Rough figures, taken from calculations and perturbed at random

We ran approximate HSE06 on Sr on the Hf sublattice as a nearest neighbour of Sr on the Hf sublattice in HfO2 (Pca21) (remark: the host may rearrange around Sr_Hf–Sr_Hf(+2)) and found that its transition level above valence band (+2/0) is 0.61 eV.
We ran approximate HSE06 on a complex of substitutional As on the Si sublattice and C at a Si site in c-Si and found that its binding energy for E_F pinned at the valence band's top is -0.2 eV.
We ran approximate HSE06 on a complex of nitrogen replacing a carbon atom and an O_C substitution in 4H-SiC and found that its E_B (neutral) is 0.26 eV.